Learned estimates of DFT results for possibly hypothetical materials:

the tetragonal Sc₅ZnGa₄ (102) surface (space group P4/mmm) was studied in ML-r2SCAN, where its r2SCAN-calculated fluorine adsorption energy ΔE_F equals -2.9 eV.
the monoclinic CaPtGa₂O₅ (100) surface (space group P2/m) was studied in ML-r2SCAN, where its r2SCAN-calculated sulfur adsorption energy ΔE_S equals 0.5 eV.
Within ML-RPBE, the (011) surface of SOs (space group Pmma) is found to have a RPBE adsorption energy of H of -0.3 eV.
Within ML-RPBE, the (11-20) surface of Ca4IrO6 (space group R-3c) is found to have an E_ads of OH (RPBE) of 0.0 eV.
the hexagonal Gd₂Ni₁₂As₇ (0001) surface (space group P6̄) was studied in ML-r2SCAN, where its r2SCAN-calculated sulfur adsorption energy ΔE_S equals -2.2 eV.
Within ML-RPBE, the orthorhombic NaFe₃₃Si₂₄Ga₃Ge₃ (001) surface (space group Cmm2) is found to have a RPBE adsorption energy of H of -0.4 eV.
the orthorhombic PtGeAs (010) surface (space group Pmn2₁) was studied in an ML model of the study of adsorption in HSE06 (starting from r2SCAN's structures), where its COOH adsorption energy (HSE06) equals -0.6 eV.
the rhombohedral Ba₂Ni₂Ge (112̄0) surface (space group R3̄m) was studied in ML-RPBE, where its RPBE adsorption energy of Cl equals -2.6 eV.
Within ML-r2SCAN, the (0001) surface of FeTi (space group P6/mmm) is found to have a r2SCAN-calculated fluorine adsorption energy ΔE_F of -2.4 eV.
the trigonal ZrAuPd₂ (110) surface (space group P3̄m1) was studied in ML-RPBE, where its E_ads of CO (RPBE) equals -1.0 eV.
The (001) surface of CeGe7O16 (space group P1) was studied in an ML model of the study of adsorption in HSE06+D4 (starting from r2SCAN+rVV10's structures), where its E_ads of COOH (HSE06+D4) equals -0.6 eV.
Within an ML model of the study of adsorption in HSE06 (starting from r2SCAN's structures), the (111) surface of NiBe3 (space group Pm-3m) is found to have a HSE06-calculated hydrogen adsorption energy ΔE_H of -0.7 eV.
the cubic Sn₂PbAs (110) surface (space group Fm3̄m) was studied in an ML model of the study of adsorption in HSE06 (starting from r2SCAN's structures), where its HSE06-calculated hydrogen adsorption energy ΔE_H equals 0.1 eV.
Within ML-r2SCAN, the tetragonal Zr₃Al₂O (310) surface (space group P4/mbm) is found to have a H₂O adsorption energy (r2SCAN) of -1.1 eV.
the B1 NpSb (111) surface was studied in ML-RPBE, where its RPBE adsorption energy of N equals -0.8 eV.
The (0001) surface of Hf3C2As (space group P63/mmc) was studied in ML-RPBE, where its E_ads of CO (RPBE) equals -1.8 eV.
the tetragonal Al₄W₁₅C₈N₃ (100) surface (space group I4/mcm) was studied in ML-RPBE, where its RPBE adsorption energy of C equals 1.5 eV.
The (101) surface of U4MgC3As2 (space group Pnma) was studied in ML-RPBE, where its RPBE adsorption energy of O equals -2.2 eV.
the cubic CuCo₂Se₄ (311) surface (space group Fd3̄m) was studied in ML-RPBE, where its E_ads of CO (RPBE) equals -1.0 eV.
the tetragonal Rh₃Te₂ (001) surface (space group I4mm) was studied in ML-RPBE, where its RPBE adsorption energy of O equals 1.8 eV.
Within ML-RPBE, the (110) surface of Gd2RuAs (space group P4/mmm) is found to have a RPBE adsorption energy of N of -1.1 eV.
the cubic Pr₃Au₃Sb₄ (321) surface (space group I4̄3d) was studied in an ML model of the study of adsorption in HSE06+D4 (starting from r2SCAN+rVV10's structures), where its HSE06-D4 Ead of O equals -0.6 eV.
the rhombohedral Zr₃SnGeRh₁₅ (112̄6) surface (space group R32) was studied in ML-BEEF-vdW, on RPBE's structures, where its O adsorption energy (BEEF-vdW) equals -0.5 eV.
the tetragonal Y₄Si₂N (001) surface (space group I4/mmm) was studied in ML-RPBE, where its RPBE adsorption energy of N equals -1.0 eV.